The following values are all machine-learning estimates of the named functional's results, rather than calculations or measurements. Some random noise has been added.

We consider Cu(001)/calcite-type MgCO3(10-14) with S impurities at 7.9e14 cm⁻² between film and substrate (remark: not checked against measurements), for which the estimated r2SCAN interfacial work of separation (both surfaces relaxed, impurity retained by the one that binds it more strongly) is 0.2 J/m².
Our estimated HSE06 estimate of the pair binding strength (energy by which the neutral pair lies below its separate neutral constituents) for the V_O defect next to Zr at an interstitial site in In2O3 is 0.65 eV.
Using estimated HSE06, we find that the binding energy for a complex of an interstitial Cu atom and an interstitial Cu atom at nearest-neighbour separation in cubic BN (remark: all defects neutral) is about 2.2 eV.
In estimated HSE06, the pair binding energy (neutral charge states, negative if unbound) associated with the 1NN complex of C on the O sublattice with Y occupying one Hf site in monoclinic HfO2 is about 1.0 eV.
According to estimated r2SCAN, the bulk-to-interface transfer energy (dopant energy at the best interface site minus that in the semiconductor) for the Cr3Ge/SiGe(001) heterointerface hosting one In atom in place of a host Si atom (remark: an idealized interface) equals -1.1 eV.
Here the film-substrate work of separation (including relaxation, with the impurity remaining on the surface where it is more stable) for the CuPd(110)/HfO2(101) (tetragonal zirconia structure) interface after the addition of O at 1/4 monolayer coverage (remark: this method failed a lab check: a work of adhesion's change between two substrates) is given by estimated r2SCAN+rVV10 as 1.3 J/m2.
The estimated HSE06 functional places the pair binding energy (energy of the isolated neutral defects minus that of the neutral pair) for the nearest-neighbour configuration of the P_Al substitutional defect and a single Ta interstitial in θ-Al2O3 at about 4.8 eV.
For the N interstitial and Sc on the Si sublattice side by side in SiGe (F-43m), the pairing energy (isolated neutral defects minus neutral pair, positive if bound) at the estimated HSE06 level of theory is about 1.7 eV.
